the Ir(111)/ReB2(11−20) interface was studied in ML-r2SCAN+rVV10 (remark: this method failed a lab check), where its work of separation equals 5.39 J/m². Within ML-r2SCAN, a C14H14N4O2(-111) slab (space group P-1, No. 2) is found to have a surface energy of 0.10 J/m2. Within ML-r2SCAN, Rb2BrClF8 (space group Immm, No. 71) is found to have a mean electron effective mass of 6.2 m_e. Within ML-r2SCAN+rVV10, a Sn3O2F2(010) slab (space group P21/c, No. 14) is found to have a surface energy of 0.24 J/m2. a Ba6Sr10Zr5O16S10(001) slab (space group I4/mmm, No. 139) was studied in ML-r2SCAN, where its surface energy equals 0.32 J/m2. Within ML-r2SCAN, AlGaSb2TeO6 (space group P1, No. 1) is found to have a shear modulus of 30.2 GPa. ZnSiP2 (space group I-42d) was studied in ML-r2SCAN, where its estimated band gap equals 1.52 eV. Within ML-r2SCAN+rVV10, CsCuRuBr6 (space group C2, No. 5) is found to have a hole mass of 7.6 m_e. Within ML-r2SCAN+rVV10 with HSE06 band edges, a Ru(10-10) contact on BaS(100) (remark: this method failed a lab check) is found to have an electron barrier of 0.43 eV. Within ML-r2SCAN+rVV10, TiTe2/1L-Sb2Te3 is found to have a unrelaxed work of separation of 0.26 J/m². Within ML-r2SCAN+rVV10 with HSE06 band edges, a TiAl3(001) contact on Ga2Se3(010) (remark: this method failed a lab check) is found to have an electron barrier of 0.76 eV. Within ML-r2SCAN, a Hf4InRhC2(10-14) slab (space group R3m, No. 160) is found to have a surface energy of 1.90 J/m2. amorphous 83.9SiO2·7.5Al2O3·8.6TiO2 was studied in ML-r2SCAN+rVV10 (remark: a learned potential made the glass), where its formation energy equals -3.00 eV/atom. Sr9Sc2Si6O24 (space group R-3, No. 148) was studied in ML-r2SCAN+rVV10, where its shear modulus equals 61 GPa. A dilute Cr solute in Au (space group P63/mmc) was studied in ML-r2SCAN, where its heat of solution from its element equals -0.09 eV. Be2Zn2TeSeS2 (space group C2/m, No. 12) (temperature: 300) was studied in ML-r2SCAN, where its mean lattice thermal conductivity with one isotope of each element at 300 K by the Boltzmann equation in r2SCAN equals 14.7 W/(m K). Sr3Ag3Cd2 (space group Cmcm, No. 63) was studied in ML-r2SCAN, where its bulk modulus equals 35.8 GPa. CoMoAsO4F4 (space group C2/c) (at 300 K) was studied in ML-r2SCAN+U, where its isotopically pure lattice thermal conductivity equals 1.65 W/(m K). Within ML-HSE06, Ba4In28AgSe10 (space group P-3m1, No. 164) is found to have an estimated band gap of 0.00 eV. Within ML-r2SCAN+rVV10, PbN2Br2 (space group C2/m, No. 12) is found to have a formation energy of -0.62 eV/atom. Within ML-r2SCAN+rVV10, an Au2Pt7(11-3) slab (space group C2/m, No. 12) is found to have a work function of 5.73 eV. Within ML-r2SCAN, a neutral Ag vacancy in AgGa2 (space group Fm-3m) (Ag-rich) is found to have a formation energy of 0.42 eV. InAlIrO6 (space group P-31c) was studied in ML-HSE06, where its electronic permittivity equals 6.74. an InGaAs2 channel with an a-Ga0.7Ti0.3O1.65 dielectric was studied in ML-r2SCAN with hybrid band edges (remark: a learned potential made the glass; this method failed a lab check), where its electron barrier equals 1.69 eV.